Predictions of a model fitted to DFT (not simulated directly)

ML-r²SCAN with HSE06 band edges gives Ag₃Sn deposited on InAs(001) (remark: this method failed a lab check) a Schottky barrier Φ_n of -0.36 eV.
ML-r²SCAN with HSE06 band edges predicts that TaRh3 on Ge(001) (remark: this method failed a lab check) has a Schottky barrier Φ_n of 0.59 eV.
ML-r²SCAN with HSE06 band edges predicts that CaBi₂ deposited on GaAs(001) (remark: this method failed a lab check) has a Schottky barrier Φ_n of 0.45 eV.
ML-r²SCAN with HSE06 band edges predicts that Ta₅Sb₄ deposited on InAlP₂(001) (remark: this method failed a lab check) has a Schottky barrier Φ_n of 1.16 eV.
ML-r²SCAN with HSE06 band edges gives NbPd3 on SiGe(001) (remark: this method failed a lab check) a Schottky barrier Φ_n of 0.69 eV.
ML-r²SCAN with HSE06 band edges predicts that TaV₂ deposited on 3C-SiC(110) (remark: this method failed a lab check) has a Schottky barrier Φ_n of 0.36 eV.
ML-r²SCAN with HSE06 band edges gives TaC on GaN(0001) (remark: this method failed a lab check) a Schottky barrier Φ_n of 1.08 eV.
ML-r²SCAN with HSE06 band edges predicts that PtSn₂ deposited on Si(111), with interfacial H (remark: this method failed a lab check) has a Schottky barrier Φ_n of 0.71 eV.
ML-r²SCAN with HSE06 band edges predicts that PdAs2 on Si(111), with segregated Ge (remark: this method failed a lab check) has a Schottky barrier Φ_n of 0.59 eV.
ML-r²SCAN with HSE06 band edges predicts that Ta3Sn on diamond(111) (remark: this method failed a lab check) has a Schottky barrier Φ_n of 4.04 eV.
ML-r²SCAN with HSE06 band edges predicts that Rh₃Te₂ deposited on ZnO(0001) (remark: this method failed a lab check) has a Schottky barrier Φ_n of -0.54 eV.
ML-r²SCAN with HSE06 band edges gives VNi₂Ga deposited on AlGaN₂(10-10) (remark: this method failed a lab check) a Schottky barrier Φ_n of 1.77 eV.
ML-r²SCAN with HSE06 band edges gives Nb3Pt on GaN(000-1) (remark: this method failed a lab check) a Schottky barrier Φ_n of 0.92 eV.
ML-r²SCAN with HSE06 band edges predicts that PtGe2 on AlGaN2(10-10) (remark: this method failed a lab check) has a Schottky barrier Φ_n of 1.92 eV.
ML-r²SCAN with HSE06 band edges predicts that Sc₅Si₃ deposited on diamond(110) (remark: this method failed a lab check) has a Schottky barrier Φ_n of 4.27 eV.
ML-r²SCAN with HSE06 band edges predicts that AuPb₂ deposited on diamond(001) (remark: this method failed a lab check) has a Schottky barrier Φ_n of 4.34 eV.
ML-r²SCAN with HSE06 band edges predicts that Sc₃RuC₄ deposited on 3C-SiC(110) (remark: this method failed a lab check) has a Schottky barrier Φ_n of 0.46 eV.
ML-r²SCAN with HSE06 band edges gives Ta₂Co deposited on Si(111), with interfacial Ir (remark: this method failed a lab check) a Schottky barrier Φ_n of 0.61 eV.
ML-r²SCAN with HSE06 band edges predicts that PtTe on c-BN(110) (remark: this method failed a lab check) has a Schottky barrier Φ_n of 2.83 eV.
ML-r²SCAN with HSE06 band edges gives Fe₃Si deposited on Si(111), with interfacial Sc (remark: this method failed a lab check) a Schottky barrier Φ_n of 0.29 eV.
ML-r²SCAN with HSE06 band edges predicts that ZrGa₂ deposited on Si(111), with interfacial As (remark: this method failed a lab check) has a Schottky barrier Φ_n of 0.26 eV.
ML-r²SCAN with HSE06 band edges gives ScB2 on CdS(0001) (remark: this method failed a lab check) a Schottky barrier Φ_n of -0.13 eV.
ML-r²SCAN with HSE06 band edges gives HfZn₂ deposited on c-BN(110) (remark: this method failed a lab check) a Schottky barrier Φ_n of 2.94 eV.
ML-r²SCAN with HSE06 band edges gives HfGe deposited on InGaP₂(001) (remark: this method failed a lab check) a Schottky barrier Φ_n of 0.77 eV.